Crystal	Symmetry	Functional	Result
Co12GaGe2	R32, No. 155	ML-DFT (r2SCAN)	size of the spin polarisation at Fermi level 56.3 %
C3PdSc2	P6/mmm, No. 191	ML-DFT (r2SCAN)	lowest plasma frequency 2.91 eV